Note: every value here is a machine-learned estimate of the named method's result; none was calculated or measured. Some random noise has been added.

In the case of a layer of Pb(111) on a substrate of B-terminated TaB<sub>2</sub>(0001) with S at a dose of 4.0e14 cm^-2 sandwiched between them (remark: this method has passed no lab check, and failed one on pairs that react), the work of adhesion (energy per area to part the interface into relaxed surfaces, leaving the impurity where the energy is lower) from ML-predicted r2SCAN+rVV10 is 1.0 J m⁻².
Note that the ML-predicted r2SCAN+rVV10 relaxed interfacial work of separation for the Ca(111)/TiSi(210) boundary decorated with B at a dose of 2.1e14 cm^-2 (remark: this method has passed no lab check, and failed one on pairs that react) is 2.0 J m⁻².
According to ML-predicted HSE06, the interstitial detachment energy (cost of moving the added interstitial far from the cluster, all species neutral) for the vacancy-dopant cluster Be3V in germanium after capturing an interstitial Ni atom equals about 1.86 eV.
Here the E_b (energy cost of separating the pair) for neutral defects for the (Zn_Ge–Re_Ge) defect complex in diamond-cubic germanium is given by ML-predicted HSE06 as about -0.16 eV.
With the ML-predicted r²SCAN functional, the relaxed separation work (lower of the values for leaving the impurity on the film or on the substrate) for the Cd(0001)/YF<sub>3</sub>(010) interface after the addition of H at 7.2 atoms per nm² (remark: not checked against measurements) works out to about 0.2 J m⁻².
If ML-predicted r²SCAN is used for the Sr(111)/TaN-terminated Ta<sub>2</sub>N(-12-11) junction incorporating 1.3e15 O atoms per square centimetre (remark: not checked against measurements), the resulting work of separation (relaxed separated slabs minus the joined interface, per unit area, with the impurity on its preferred side) is 1.59 J m⁻².
Checked the ML-predicted HSE06 binding energy (positive if they attract) (between neutral defects) for a pair made of a manganese interstitial and cobalt at the germanium position in zinc-blende Si0.5Ge0.5 (F-43m, an ordered alloy) and got 1.7 eV.
Our ML-predicted r2SCAN+rVV10 estimate of the impurity-modified work of separation for the Au(111)/Ta<sub>2</sub>Si(112) boundary decorated with 4.6 atoms/nm² of C (remark: this method has passed no lab check, and failed one on pairs that react) is about 1.8 J m⁻².
Going by ML-predicted HSE06, the pair binding energy for neutral pair from neutral constituents (energy released on pairing) for a complex of the nickel interstitial and the titanium interstitial (Ni_i–Ti_i) in 3C-silicon carbide should be about 1.9 eV.
For the dopant-decorated vacancy SbZn2V in Si (remark: all defects neutral), the ML-predicted HSE06 total cluster binding energy is about 5.54 eV.
This section concerns Pb(111) on La<sub>2</sub>SiO<sub>5</sub>(100) with 5.7 C atoms per square nanometre trapped beneath the film (remark: not checked against measurements), whose relaxed separation work in ML-predicted r²SCAN is 0.01 J m⁻².
For reference, the ML-predicted r²SCAN minimum segregation energy (interface minus semiconductor interior, at the most favourable site) for the Al_i defect sitting between the Pt film and the Ge(111) surface (remark: an idealized interface) is -4.47 eV.
Within the ML-predicted r²SCAN approximation, the minimum segregation energy (interface minus semiconductor interior, at the most favourable site) for the Pd interstitial at the junction of HfGe (FeB type) and Ge(110) (remark: an idealized interface) takes the value -2.10 eV.
The ML-predicted r2SCAN+rVV10 result for the work of separation (relaxed separated slabs minus the joined interface, per unit area, with the impurity on its preferred side) of the Cu(111)/SrF<sub>2</sub>(110) stack with 1.1e15 Mg atoms per square centimetre between the layers (remark: this method failed a lab check: a work of adhesion's change between two substrates) is 0.7 J m⁻².
For the relaxed film-substrate work of separation for RuAl(110) bonded to NiGe(011) with 13.3 atoms/nm² of H in between (remark: not checked against measurements), the ML-predicted r²SCAN value is 1.4 J m⁻².
The predicted pair binding energy (neutral defects, energy released on pairing) for tungsten at a substitutional site next to a molybdenum interstitial in Si, using ML-predicted HSE06, is 2.3 eV.
For the Sc<sub>3</sub>RuC<sub>4</sub>/Si(110) interface with the Li interstitial (remark: an idealized interface), the best-site segregation energy (interface minus semiconductor interior) at the ML-predicted r²SCAN level of theory is -0.6 eV.
Going by ML-predicted HSE06, the Eb (neutral defects, positive if bound) for Cr on Si's site next to interstitial Li in zinc-blende SiGe (F-43m, an ordered alloy) should be about 1.9 eV.
